Estimates from a network trained on simulations for known or invented materials (not calculations).

crystal & symmetry & case & method & remark & result \\
\hline
SiC(100) (F-43m)/SrO(100) heterojunction & - & - & ML-r2SCAN+rVV10 with HSE06 band edges & - & barrier height for holes going from the film to the substrate 1.62 eV \\
AlBBaO4 & No. 146 & - & ML-r2SCAN & - & clamped-ion permittivity ε∞ computed with the r2SCAN functional 2.86 \\
Al2O3 with a crystalline WZr overlayer, interfacial oxygen 4.5 nm⁻² & - & - & ML-r2SCAN & a learned potential made the glass; this method failed a lab check & effective work function 3.81 eV \\
Cs2P2S6 & No. 71 & - & ML-r2SCAN and r2SCAN+rVV10 & - & electronic dielectric constant 3.68 \\
InLuO6Zn3 & No. 160 & Lu-on-In antisite defect (LuIn), growth conditions most conducive to defect formation & ML-r2SCAN with HSE06 band edges & further charges may be stable & ΔHf (EF = E_VBM + Eg/2) 0.20 eV \\
amorphous La80Al13As7 oxide & - & - & ML-r2SCAN & a learned potential made the glass & ΔEf -3.35 eV per atom \\
KSr4TlPPd4 & Pmm2 & - & ML-r2SCAN & - & bulk modulus B0 36.5 GPa \\
Al21Ni6Sr11 & No. 194 & - & ML-r2SCAN & - & Drude plasma energy ħΩ_p 2.09 eV \\